Approximate values from a learned model for materials that may not exist (not calculations)

| Formula | Functional | Remark | n-type Schottky barrier [eV] |
|---|---|---|---|
| TaNi2 on GaAs(110) | ML-r2SCAN with HSE06 band edges | this method failed a lab check | 0.54 |
| interface between TaNi2Ga and AlN(10-10) | ML-r2SCAN with HSE06 band edges | this method failed a lab check | 2.68 |
| interface between Ag and β-Ga2O3(100) | ML-r2SCAN with HSE06 band edges | this method failed a lab check | 0.48 |
| interface between RuGa and 4H-SiC(0001) | ML-r2SCAN with HSE06 band edges | this method failed a lab check | 1.44 |
| V3Ir on Si(001), with segregated H | ML-r2SCAN with HSE06 band edges | this method failed a lab check | 0.53 |
| interface between TiAl2 and AlGaN2(10-10) | ML-r2SCAN with HSE06 band edges | this method failed a lab check | 1.42 |
| interface between ScCo and SiGe(100) | ML-r2SCAN with HSE06 band edges | this method failed a lab check | 0.33 |
| interface between LaB6 and CdTe(110) | ML-r2SCAN with HSE06 band edges | this method failed a lab check | 0.17 |
| interface between ScNi2 and AlN(000-1) | ML-r2SCAN with HSE06 band edges | this method failed a lab check | 1.49 |
| Cr3Ge on Cd2SeTe(001) | ML-r2SCAN with HSE06 band edges | this method failed a lab check | 0.08 |
| TiZn3 on Si(001) | ML-r2SCAN with HSE06 band edges | this method failed a lab check | 0.29 |
| interface between NiAl and AlGaN2(000-1) | ML-r2SCAN with HSE06 band edges | this method failed a lab check | 1.38 |
| TiAl on GaN(10-10) | ML-r2SCAN with HSE06 band edges | this method failed a lab check | 0.63 |
| interface between MgAg and Cd2SeTe(001) | ML-r2SCAN with HSE06 band edges | this method failed a lab check | -0.23 |
| interface between Hf5Ga3 and AlN(000-1) | ML-r2SCAN with HSE06 band edges | this method failed a lab check | 2.36 |
| Cr3Ge on diamond(110) | ML-r2SCAN with HSE06 band edges | this method failed a lab check | 4.12 |